Machine-learning estimates, not calculations

α-quartz SiO2, substitutional P on the Si sublattice next to a Na interstitial / ML-estimated HSE06 / binding energy (positive if they attract) (P_Si(+1) + Na_i(+1) → P_Si–Na_i(+2)) -1.29 eV